Estimated by a model fitted to DFT

| compound | functional | remark | work of separation [J m⁻²] |
|---|---|---|---|
| pyrite-type CuS<sub>2</sub>(110) deposited on cubic Co<sub>2</sub>MnSi(110) | estimated r²SCAN+rVV10 | - | 2.48 |
| interface between Ru(0001) and IrO<sub>2</sub>(100) | estimated r²SCAN+rVV10 | this method has passed no lab check, and failed one on pairs that react | 3.38 |
| hexagonal SrAg<sub>5</sub>(10-10) deposited on rhombohedral Al<sub>4</sub>C<sub>3</sub>(0001) | estimated r²SCAN+rVV10 | this method failed a lab check: work of separation | 1.03 |
| cubic ScPdSb(110) deposited on hexagonal LiO(11-20) | estimated r²SCAN+rVV10 | - | 3.25 |
| hexagonal NbN(10-12) deposited on tetragonal SrS<sub>2</sub>(112) | estimated r²SCAN+rVV10 | this method failed a lab check: work of separation | 3.89 |
| tetragonal NbP(001) deposited on tetragonal BaS<sub>3</sub>(001) | estimated r²SCAN+rVV10 | this method failed a lab check: work of separation | 2.84 |
| fluorite ThO<sub>2</sub>(110) deposited on perovskite NdScO<sub>3</sub>(001) | estimated r²SCAN+rVV10 | - | 1.69 |
| R32 Ni3Se2(10-11) on I4/mcm W2B(211) | estimated r²SCAN+rVV10 | - | 2.65 |
| rhombohedral RbTmS<sub>2</sub>(10-11) deposited on orthorhombic BaBr<sub>2</sub>(101) | estimated r²SCAN+rVV10 | - | 0.58 |
| Pm-3m HfIr3(100) on I-4 Zr3Te(100) | estimated r²SCAN+rVV10 | - | 4.89 |
| D022 NbGa<sub>3</sub>(101) deposited on hexagonal PbI<sub>2</sub>(0001) [4H polytype] | estimated r²SCAN+rVV10 | this method failed a lab check: work of separation | 0.5 |
| rhombohedral HgIn(01-12) deposited on tetragonal Y<sub>2</sub>BiO<sub>2</sub>(101) | estimated r²SCAN+rVV10 | - | 0.92 |